Machine-learning estimates for real and hypothetical materials (not calculations).

amorphous P35Ni35Ta18Ga12
functional: ML-r2SCAN meta-GGA
remark: a learned potential made the glass; the modulus is about 15% above a fully relaxed glass's
Young's modulus (Y): 134 GPa